Properties predicted by machine learning (not simulated directly)

Compound	Space group	System	Functional	Remark	Result
zirconium(0001) on alumina(100) (β-gallia type)	-	-	ML-r2SCAN+rVV10 with HSE06 band edges	-	electron injection barrier 1.83 eV
Hf5Sn3 contact to aluminum nitride (10-10)	-	-	ML-r²SCAN	-	interface energy 1.83 J m-2
SrZrGaCu	R3m, rhombohedral	-	ML-r2SCAN+rVV10	-	formation energy from the elements -0.26 eV per atom
LaBiCr2O8	F222, orthorhombic	-	ML-HSE06	-	electronic dielectric constant 4.83
ZnNiP2O7 (100)	P-1, triclinic	from the bulk band edges	ML-HSE06	-	ionisation energy 8.99 eV
Al2SnTe	P-4m2	at 300 K	ML-r2SCAN+rVV10	-	κ_lat without phonon-isotope scattering 27.0 W m⁻¹ K⁻¹
K2Th3Sn4Bi2Au5	Cmcm	-	ML-r2SCAN+rVV10	without LO-TO splitting	highest phonon wavenumber at q = 0 (without LO–TO splitting) 173 cm⁻¹
gallium fluoride (0001) (R-3c) with an Ag2BaGeS4(100) (I-42m) overlayer	-	-	ML-r2SCAN+rVV10 with HSE06 band edges	-	hole barrier from Ag2BaGeS4 into GaF3 5.91 eV